Estimated by a model fitted to DFT

ML-estimated r²SCAN+rVV10 gives the Pb(001)–Y2Si2O7(110) interface (remark: this method failed a lab check: a work of adhesion's change between two substrates) a W_sep of 0.46 J/m^2. ML-estimated r²SCAN+rVV10 gives Cmcm ZrGe2(010) on Pmmn Cu3Al(021) a W_sep of 2.64 J/m^2. ML-estimated r²SCAN+rVV10 gives P4/mmm TaRu(101) on P63/mmc MoTe2(0001) (remark: this method failed a lab check: work of separation) a W_sep of 1.28 J/m^2. ML-estimated r²SCAN+rVV10 predicts that P63/mmc Re(10-10) on P21212 Pd7Se4(010) has a W_sep of 3.23 J/m^2. ML-estimated r²SCAN+rVV10 gives a film of P6/mmm TaB2(10-12) on R-3m KPrS2(10-14) (remark: this method failed a lab check: work of separation) a W_sep of 1.35 J/m^2. ML-estimated r²SCAN+rVV10 predicts that a film of Pbcn BiVO4(010) on Fm-3m SrCl2(110) has a W_sep of 0.62 J/m^2. ML-estimated r²SCAN+rVV10 predicts that a film of I41/amd Mo2N(001) on Fm-3m Pd(111) has a W_sep of 3.86 J/m^2. ML-estimated r²SCAN+rVV10 gives Hf(0001) on Mo5Si3(101) (W5Si3 structure) (remark: this method has passed no lab check, and failed one on pairs that react) a W_sep of 4.48 J/m^2. ML-estimated r²SCAN+rVV10 predicts that a film of F-43m BeTe(111)B on F-43m AlAs(111)A has a W_sep of 1.95 J/m^2. ML-estimated r²SCAN+rVV10 gives a film of Fm-3m ZrN(100) on Fm-3m K2PtCl6(100) (remark: this method failed a lab check: work of separation) a W_sep of 0.79 J/m^2. ML-estimated r²SCAN+rVV10 gives Pm-3m CoAl(100) on P-3m1 MgBr2(0001) (remark: this method failed a lab check: work of separation) a W_sep of 0.7 J/m^2. ML-estimated r²SCAN+rVV10 gives Rh(001) on Nb2C(0001) (anti-CdI2 structure) (remark: this method has passed no lab check, and failed one on pairs that react) a W_sep of 6.42 J/m^2. ML-estimated r²SCAN+rVV10 predicts that a film of P42/mnm MoO2(100) on P-6m2 WC(10-10) has a W_sep of 1.73 J/m^2. ML-estimated r²SCAN+rVV10 gives a film of I4/m Ti5Se4(110) on Fm-3m NaBr(100) (remark: this method failed a lab check: work of separation) a W_sep of 0.34 J/m^2. ML-estimated r²SCAN+rVV10 gives R3m NiS(02-21) on Pbcn Mo2C(010) a W_sep of 3.08 J/m^2. ML-estimated r²SCAN+rVV10 gives a film of I4/m Zr5Te4(100) on Cmcm NiB(110) a W_sep of 2.72 J/m^2. ML-estimated r²SCAN+rVV10 predicts that a film of Fd-3m YNi2(100) on P4132 Nb3Al2C(100) has a W_sep of 3.82 J/m^2. ML-estimated r²SCAN+rVV10 predicts that P-421c Pd4S(100) on Cm AlGa3N4(010) [wurtzite (11-20)] (remark: this method failed a lab check: work of separation) has a W_sep of 2.47 J/m^2. ML-estimated r²SCAN+rVV10 gives a film of P4/mmm NbIr(100) on P63/mmc ScTe(10-10) a W_sep of 2.04 J/m^2. ML-estimated r²SCAN+rVV10 predicts that the Ir(111)–corundum-type Al2O3(0001) interface (remark: this method failed a lab check: a work of adhesion's change between two substrates) has a W_sep of 1.05 J/m^2. ML-estimated r²SCAN+rVV10 predicts that a film of I4/m Nb4N5(100) on F-43m InSb(100) (remark: this method failed a lab check: work of separation) has a W_sep of 1.22 J/m^2. ML-estimated r²SCAN+rVV10 gives a film of Fm-3m CoSi2(110) on Fd-3m LaRu2(100) a W_sep of 3.55 J/m^2. ML-estimated r²SCAN+rVV10 gives Ru(0001) on Ta2C(0001) (anti-CdI2 structure) (remark: this method has passed no lab check, and failed one on pairs that react) a W_sep of 6.14 J/m^2. ML-estimated r²SCAN+rVV10 predicts that the Ca(111)–Ta-terminated Ta2B(001) interface (remark: this method has passed no lab check, and failed one on pairs that react) has a W_sep of 2.17 J/m^2. ML-estimated r²SCAN+rVV10 predicts that a film of R-3m Bi2Se3(0001) on P41212 SiO2(001) has a W_sep of 0.49 J/m^2. ML-estimated r²SCAN+rVV10 predicts that a film of Pm-3m YbHg(110) on I4/mcm Co2B(110) has a W_sep of 3.19 J/m^2. ML-estimated r²SCAN+rVV10 gives a film of Pnnm InS(100) on P4/nmm CaHBr(001) a W_sep of 0.23 J/m^2. ML-estimated r²SCAN+rVV10 predicts that a film of P63/mmc Be(0001) on P21/c As2Se3(010) (remark: this method failed a lab check: work of separation) has a W_sep of 0.33 J/m^2. ML-estimated r²SCAN+rVV10 gives a film of Im-3m Mo(111) on Pnma Ir2Si(100) a W_sep of 5.76 J/m^2. ML-estimated r²SCAN+rVV10 gives a film of Pm-3m ThTe(100) on P4/nmm WO3(001) (remark: this method failed a lab check: work of separation) a W_sep of 3.94 J/m^2. ML-estimated r²SCAN+rVV10 predicts that P-3m1 Co2AlSi2(0001) on R-3m Sb(0001) has a W_sep of 0.68 J/m^2. ML-estimated r²SCAN+rVV10 predicts that a film of F-43m GaN(110) on Ibam Ba2ZnAs2(010) has a W_sep of 0.87 J/m^2.